Learned estimates of DFT results for materials that may not exist (not calculations)

Calculations on Ni(001) on Al2SiO5(101) (andalusite structure) with ML-r2SCAN+rVV10 with HSE06 band edges yield an n-type Schottky barrier height of 2.9 eV.
Calculations on V(110) on top of SiO2(110) (rutile type) with ML-r2SCAN+rVV10 with HSE06 band edges yield an n-type Schottky barrier height of 3.5 eV.